# Learned estimates of DFT results for known or invented materials (not first-principles results)

At the ML-HSE06 hybrid DFT level, a Mg-on-Sc substitution (Mg_Sc) in ScLu3O6 (space group R-3, #148) (remark: further charges may be stable) shows a transition level above valence band (+1/0) of 0.40 eV.
At the ML-r²SCAN with HSE06 band edges level, Ti2N in contact with Ge(110) (remark: this method failed a lab check) shows an electron barrier of 0.54 eV.
According to ML-r2SCAN meta-GGA, Nb3AgSe6 (space group Cmc2_1, #36) has an estimated band gap of 0.00 eV.
At the ML-r²SCAN+rVV10 with HSE06 band edges level, tetragonal AlGaAs2(112) [zincblende (110)] grown on tetragonal MgSiAs2(101) shows a valence offset (film less substrate) of -0.01 eV.